Surrogate-model predictions for possibly hypothetical materials (not simulated directly)

With ML-r2SCAN, we obtain for amorphous Ti$_{0.33}$Pb$_{0.22}$Ta$_{0.21}$B$_{0.24}$ alloy (remark: a learned potential made the glass; the modulus is about 15% above a fully relaxed glass's) a Young's modulus of elasticity of 95 GPa.
With ML-r2SCAN+rVV10, we obtain for Cs1 Li1 Te3 Zr1 in Pbcm a K$_{0}$ of 23.8 GPa.
Calculations on InP/Zn0.4375Cd0.5625Se on InP(001) with ML-HSE06 + spin-orbit coupling (remark: this method failed a lab check) yield a valence-band edge of the first layer above that of the second layer of 0.36 eV.
With ML-r2SCANh, we obtain for Cu2 Ge1 O3 in Pnma an ε$_{∞}$ of 4.74.
Calculations on a-Hf$_{0.5}$Y$_{0.43}$Si$_{0.07}$O$_{1.785}$ with ML-r2SCAN+rVV10 (remark: a learned potential made the glass) yield a ΔE$_{form}$ of -3.75 eV per atom.
Calculations on C15 NdPt$_{2}$(110)/cubic GaP(100) with ML-r2SCAN+rVV10 with HSE06 band edges (remark: this method failed a lab check; 4f levels left out) yield an n-type Schottky barrier of 1.32 eV.
With ML-r2SCAN, quasi-harmonic to first order, we obtain for Li6Ho(BO3)3 in P21/c a r²SCAN orientation-averaged coefficient of linear thermal expansion at room temperature of 12.8 ppm/°C.
With ML-r2SCAN+U and HSE06, we obtain for F8 Fe1 Rb1 S2 in P-3 an ε$_{∞}$ of 2.27.